Estimates, from a fitted model

# ML-estimated average volume per atom [Å^3]; ML-estimated formation energy [eV/atom]; ML-estimated bulk modulus K [GPa]; ML-estimated total thermal conductivity [W/(m K)]
Fe₄Al₃HoO₁₂ is 9.9 -2.64 208 5.3
Cu₂TlYSr₂O₇ is 13.4 -2.16 105 2.63
HfNdS₃ is 21 -2.10 90 4.92
H₂SClN₂O₆ is 12.8 -0.41 12.3 1.45
Dy3Sb4Se3 is 25 -1.33 71 8.3
NiNd₂CuO₅ is 12.1 -2.53 137 2.86
PbPdF₄ is 15.7 -1.99 65 1.52
CoGdSe₂ClO₆ is 15.4 -1.73 52 1.84